{"formula": "amorphous silicon niobium oxide (Si0.88Nb0.12O2.06)", "xc": "ML-r2SCAN+rVV10", "remark": "a learned potential made the glass", "density [g/cm³]": 2.5}
{"formula": "a-Ge-As-S-Se (22 at.% As, 18 at.% S and 16 at.% Se, balance Ge)", "xc": "ML-r2SCAN+rVV10", "remark": "a learned potential made the glass", "density [g/cm³]": 4.5}
{"formula": "a-AlScON (37.3 at.% Al, 6.6 at.% Sc, 36.4 at.% O and 19.6 at.% N)", "xc": "ML-r2SCAN+rVV10", "remark": "a learned potential made the glass", "density [g/cm³]": 3.2}
{"formula": "amorphous Ge25S41Te34", "xc": "ML-r2SCAN+rVV10", "remark": "a learned potential made the glass", "density [g/cm³]": 4.0}
{"formula": "Co-Ti-Y amorphous alloy (41 at.% Ti and 15 at.% Y, balance Co)", "xc": "ML-r2SCAN", "remark": "a learned potential made the glass", "density [g/cm³]": 6.1}
{"formula": "amorphous Ta82Mg18", "xc": "ML-r2SCAN", "remark": "a learned potential made the glass", "density [g/cm³]": 13.5}
{"formula": "Mo-Cu amorphous alloy (38 at.% Cu, balance Mo)", "xc": "ML-r2SCAN", "remark": "a learned potential made the glass", "density [g/cm³]": 9.7}
{"formula": "amorphous silicon bismuth tungsten oxide (Si0.85Bi0.09W0.06O2.015)", "xc": "ML-r2SCAN+rVV10", "remark": "a learned potential made the glass", "density [g/cm³]": 3.0}
{"formula": "amorphous In57Zn43 oxide", "xc": "ML-r2SCAN+rVV10", "remark": "a learned potential made the glass", "density [g/cm³]": 6.4}
{"formula": "amorphous Si67Al17B16 oxide", "xc": "ML-r2SCAN+rVV10", "remark": "a learned potential made the glass", "density [g/cm³]": 2.2}
{"formula": "amorphous silicon yttrium oxide (Si0.69Y0.31O1.845)", "xc": "ML-r2SCAN+rVV10", "remark": "a learned potential made the glass", "density [g/cm³]": 3.3}
{"formula": "amorphous silicon zirconium aluminum oxide (Si0.68Zr0.17Al0.15O1.925)", "xc": "ML-r2SCAN+rVV10", "remark": "a learned potential made the glass", "density [g/cm³]": 2.8}
{"formula": "a-SiLaAlON (24.2 at.% Si, 13.5 at.% La, 2 at.% Al, 37.4 at.% O and 22.9 at.% N)", "xc": "ML-r2SCAN+rVV10", "remark": "a learned potential made the glass", "density [g/cm³]": 4.3}
{"formula": "a-SiBaON (27.5 at.% Si, 10.7 at.% Ba, 54.4 at.% O and 7.4 at.% N)", "xc": "ML-r2SCAN+rVV10", "remark": "a learned potential made the glass", "density [g/cm³]": 3.5}
{"formula": "amorphous Ag34Se58Te8", "xc": "ML-r2SCAN+rVV10", "remark": "a learned potential made the glass", "density [g/cm³]": 6.4}
{"formula": "a-LaSiON (31.4 at.% La, 11.6 at.% Si, 30.2 at.% O and 26.8 at.% N)", "xc": "ML-r2SCAN+rVV10", "remark": "a learned potential made the glass", "density [g/cm³]": 5.7}